Surrogate-model predictions

crystal	symmetry	case	method	remark	result
ordered Hf0.5Zr0.5O2	Pc, no. 7	Mn_i–Ta_Hf pair, ordered alloy structure	ML-HSE06	-	binding energy of the complex for Ta_Hf¹⁺ + Mn_i⁵⁺ ⇌ (Ta_Hf–Mn_i)⁶⁺ (energy released on pairing) -0.29 eV
GaAs	F-43m	vanadium migration by the interstitial mechanism, zinc-blende, charge +3	ML-predicted HSE06	-	migration barrier 1.34 eV
HfSiO4	I41/amd	Cu on Si's site next to interstitial O	ML-estimated HSE06	-	binding energy of the complex for Cu_Si²⁻ + O_i⁰ ⇌ (Cu_Si–O_i)²⁻ (energy released on pairing) 0.8 eV
baddeleyite-type HfO2	-	O_i–Cu_i pair	estimated HSE06	-	binding energy of the complex for Cu_i²⁺ + O_i¹⁺ ⇌ (Cu_i–O_i)³⁺ (energy released on pairing) -0.01 eV
Cu2O	Pn-3m	W migration by the interstitial mechanism, cuprite, charge +4	surrogate r2SCAN	-	migration barrier 1.17 eV
ZnS	F-43m	Ti migration by the interstitial mechanism, zinc-blende, charge +2	estimated r2SCAN	-	migration barrier 1.2 eV
rock-salt MgO	-	Mn_Mg–La_Mg pair	ML-estimated HSE06	shallow levels aren't counted	(3+/2+) triple donor level below the conduction band 5.47 eV
4H-SiC	P63mc, no. 186	V_Si–P_Si pair	surrogate HSE06	-	binding energy of the complex for P_Si¹⁺ + V_Si⁰ ⇌ (P_Si–V_Si)¹⁺ (energy released on pairing) 0.03 eV
beta-Si3N4	-	Cd_Si–Ag_Si pair	ML-predicted HSE06	-	binding energy of the complex for Ag_Si⁰ + Cd_Si¹⁻ ⇌ (Ag_Si–Cd_Si)¹⁻ (energy released on pairing) 0.63 eV
wurtzite AlN	-	Te_N–P_Al pair	ML-HSE06	-	binding energy of the complex for neutral defects (energy released on pairing) 2.48 eV
α-Al2O3	-	Si_O–Ge_Al pair	ML-predicted HSE06	shallow levels aren't counted	(5+/3+) transition level above the valence band 1.7 eV
anatase TiO2	I41/amd	interstitial H next to interstitial Li	surrogate HSE06	-	binding energy of the complex for neutral defects (energy released on pairing) -0.02 eV
ZrSiO4	I41/amd, no. 141	O-vacancy-assisted migration of O-site Cl, zircon-type, q = +3	estimated HSE06	-	migration barrier 2.3 eV
CuAu-I ordered In0.5Ga0.5As	-	Sn_Ga–N_As pair, ordered alloy structure	ML-HSE06	-	binding energy of the complex for N_As⁰ + Sn_Ga¹⁺ ⇌ (N_As–Sn_Ga)¹⁺ (energy released on pairing) 0.06 eV
ZrO2	P42/nmc, no. 137	Ga diffusing interstitially, tetragonal, q = +1	estimated r2SCAN	-	migration barrier 1.57 eV
C	Fd-3m	interstitial Fe next to interstitial Li	surrogate HSE06	-	binding energy of the complex for Fe_i¹⁻ + Li_i⁰ ⇌ (Fe_i–Li_i)¹⁻ (energy released on pairing) 2.69 eV
ZnGaInO4	P2/m, no. 10	Na_i–V_O pair, ordered alloy structure	ML-predicted HSE06	-	binding energy of the complex for p-type limit, EF = Ev (energy released on pairing) -0.52 eV
CdTe	F-43m, no. 216	Mo diffusing interstitially, zinc-blende, q = +2	estimated HSE06	-	migration barrier 0.96 eV
Y2O3	Ia-3, no. 206	N diffusing interstitially, bixbyite, q = +3	ML-predicted r2SCAN	-	migration barrier 0.99 eV
SnO2	P42/mnm	Fe migration by the interstitial mechanism, rutile, charge +3	surrogate HSE06	-	migration barrier 0.61 eV
zinc-blende InP	F-43m	As on In's site next to N on P's site	ML-predicted HSE06	-	binding energy of the complex for As_In¹⁺ + N_P⁰ ⇌ (As_In–N_P)¹⁺ (energy released on pairing) 0.28 eV
ZnSe	F-43m, no. 216	Zn-vacancy-assisted migration of Zn-site As, zinc-blende, q = +1	surrogate r2SCAN	-	migration barrier 2.06 eV
beta-Ga2O3	C2/m, no. 12	Cu_i–V_O pair	estimated HSE06	-	binding energy of the complex for V_O⁰ + Cu_i¹⁻ ⇌ (V_O–Cu_i)¹⁻ (energy released on pairing) 1.03 eV
cubic Sc2O3	Ia-3	Mg on Sc's site next to Se on O's site	surrogate HSE06	shallow levels aren't counted	(3+/1+) transition level above the valence band 1.15 eV